Rough figures, taken from calculations and perturbed at random.

We consider OsB2 on top of AlN (0001) (remark: this method failed its lab check), for which the approximate r2SCAN with HSE06 band edges hole barrier is 2.5 eV.
The hole barrier that approximate r2SCAN with HSE06 band edges assigns to MgY on top of 6H-SiC (0001) (remark: this method failed its lab check) is 2.53 eV.
Turning to Mg2Cu on top of Si (111) (remark: this method failed its lab check), the approximate r2SCAN with HSE06 band edges hole barrier amounts to about 0.59 eV.
Density functional theory with approximate r2SCAN with HSE06 band edges puts the hole barrier for Nb3Sn on top of SiGe (001) (remark: this method failed its lab check) at about 0.57 eV.
Checked the approximate r2SCAN+rVV10 with HSE06 band edges hole barrier for Pnma PtGe(001) on I4/mmm Pr2O2Te(101) (remark: this method failed a lab check: a barrier's change between two metals on one substrate; 4f levels left out) and got 0.31 eV.
The approximate r2SCAN+rVV10 with HSE06 band edges result for the hole barrier of a tetragonal Sn (101) contact to antiperovskite K3AuO (110) (remark: this method failed a lab check: a barrier's change between two metals on one substrate) is about 1.45 eV.
The hole barrier that approximate r2SCAN+rVV10 with HSE06 band edges assigns to Pm-3n V3Si(100) on P-421m BaS3(001) (remark: this method failed a lab check: a barrier's change between two metals on one substrate) is about 2.14 eV.
The value we adopt for the approximate r2SCAN+rVV10 with HSE06 band edges hole barrier of monolayer ZrS2 on Re(0001) (remark: this method failed a lab check: a barrier's change between two contacts, against spectra) is about 1.58 eV.
[approximate r2SCAN with HSE06 band edges] The hole barrier for ZrSi2 on top of Si (001), with segregated Ir (remark: this method failed its lab check) is 0.9 eV.
Approximate r2SCAN+rVV10 with HSE06 band edges hole barrier for the monolayer WSSe (S side down)/NiTe2 interface (remark: this method failed a lab check: a barrier's change between two contacts, against spectra): about 1.5 eV.
